Mg₂Au₂Zn₃Ga (Cm); ML-r2SCAN; elastic constant C66: 28.5 GPa
(H3O)LiSeO4 (Pna21); ML-r2SCAN; elastic constant C66: 18.8 GPa
Ba₂YScSn₃Se₈S₃ (Cmc2₁); ML-r2SCAN+rVV10 and r2SCAN; elastic constant C66: 19.8 GPa
TaSc₃O₈ (Cm); ML-r2SCAN+U; elastic constant C66: 60.7 GPa
Al8Nb6O27F (P1); ML-r2SCAN; elastic constant C66: 97.1 GPa
Y₃Pd₄Cr₂ (C2/m); ML-r2SCAN; elastic constant C66: 41.3 GPa
Y2Ga3GeIr3Pb4 (C2/m); ML-r2SCAN; elastic constant C66: 31.1 GPa
Ti₉Te₆Pb₆S₂ (I4/mmm); ML-r2SCAN+rVV10; elastic constant C66: 53.0 GPa
Sr₅Sc₆O₁₄ (P2₁/c); ML-r2SCAN; elastic constant C66: 66.1 GPa
C20H22N2O10 (P-1); ML-r2SCAN; elastic constant C66: 8.6 GPa
C₈H₁₂OsP₂S₂ (C2/c); ML-r2SCAN+rVV10; elastic constant C66: 9.0 GPa
KTlSiSeS2 (C2/m); ML-r2SCAN+rVV10; elastic constant C66: 6.3 GPa